Approximate values: calculated results with some random noise added.

What does approximate DFT-r2SCAN give for the energy on the substitutional site in the interior of Si relative to the main interface site of zinc occupying Ge or Si lattice sites at the interface of Si<sub>0.5</sub>Ge<sub>0.5</sub> on (110)-oriented silicon (impurity sheet density 1.19×10¹⁴ cm⁻²) (remark: the alloy is an ordered stand-in)? 0.42 eV.
In the case of a defect pair of a B-on-Si substitution and a missing Si atom in 4H-SiC (remark: B_Si–v_Si can rearrange into a lower defect; v_Si can rearrange into a lower defect), the binding energy E<sub>b</sub> for (B<sub>Si</sub>-V<sub>Si</sub>) (q = -2) formed from B<sub>Si</sub> (q = -1) + V<sub>Si</sub> (q = -1) (positive if bound) from approximate DFT-r2SCAN is -0.27 eV.
According to approximate DFT-HSE06, the energy barrier for three-dimensional migration for F migration by the interstitial mechanism in LaAlO3 (R-3c, rhombohedral, charge -1) equals about 0.77 eV.
With approximate DFT-HSE06, the max. E<sub>TS</sub> over solute jumps for In migration by the vacancy mechanism in AlAs (F-43m, zinc-blende, on Al's site, paired with a vacancy of Al, charge -3) is about 1.73 eV.
The approximate DFT-r2SCAN number for the site-energy difference ΔE (AlAs interior − GaAs interior) of AlAs on GaAs(001) with F incorporated interstitially at the interface (impurity sheet density 1.56×10¹⁴ cm⁻²) is about -0.61 eV.
For the band line-up shift (GaP minus Si) for Sn substituting for Si at the interface between GaP and the Si(001) substrate (impurity sheet density 1.69×10¹⁴ cm⁻²), the approximate DFT-r2SCAN value is 0.03 eV.
We consider Cl on S's site next to a vacancy of W in 2H-WS2 (P63/mmc), for which the approximate DFT-HSE06 binding energy E<sub>b</sub> for neutral defects (positive if bound) is about 2.71 eV.
Turning to S on Si's site next to a vacancy of Si in diamond cubic Si (Fd-3m) (remark: at or just beyond a band edge in HSE06), the approximate DFT-r2SCAN ε(2+/1+) − E<sub>v</sub> amounts to -0.4 eV.
What does approximate HSE06+SOC give for the E<sub>seg</sub> (bulk → site) of the tin dopant at void site 2, surrounded by 3 Ti and 6 Si atoms, in an amorphous Ti<sub>0.50</sub>Si<sub>0.50</sub> contact layer on silicon (wide sample 7)? about 0.4 eV.
With the approximate PBE0 functional, the binding energy E<sub>b</sub> for (Ga<sub>Zr</sub>-Ta<sub>Zr</sub>) (q = -1) formed from Ga<sub>Zr</sub> (q = -1) + Ta<sub>Zr</sub> (q = 0) (positive if bound) for Ga on Zr's site next to Ta on Zr's site in monoclinic ZrO2 (P21/c) works out to 0.68 eV.
